Machine-learning estimates for materials that may not exist (not calculations):

[ML-r2SCAN meta-GGA] Zr2CAs (P63/mmc): enthalpy of formation = -1.13 eV/atom
[ML-r2SCAN meta-GGA] solid solution of zirconium in gold at a temperature of 850 K: Gibbs free energy of grain boundary segregation = -0.18 eV
[ML-HSE06 with spin–orbit coupling] In0.5Ga0.5As/Al0.5625Ga0.4375Sb on GaAs(110) (remark: this method failed a lab check): electron barrier from In0.5Ga0.5As into Al0.5625Ga0.4375Sb = 0.17 eV
[ML-r2SCAN meta-GGA] Ir in Au at 650 K: Gibbs free energy of grain boundary segregation = -0.06 eV